ML-DFT (r2SCAN) gives ZrTi2Ir3 (P4/mmm) a shear modulus of 89 GPa.

ML-DFT (r2SCAN) gives amorphous Ge27Sb25Se39S9 (remark: a learned potential made the glass) a static dielectric constant of 21.9.

an ML model of a dielectric-dependent hybrid+SOC gives the Ca0.5Pb0.5Zr0.5Hf0.5O3/SrZr0.75Ti0.25O3 interface, coherently strained to (001)-oriented La0.5Bi0.5Al0.25Sc0.75O3 (remark: this method failed a lab check) an electron barrier from the first layer into the second of -0.99 eV.

ML-RPBE predicts that a (103) slab of NdAu2P2 (I4/mmm) has an adsorption energy of H by RPBE of 0.05 eV.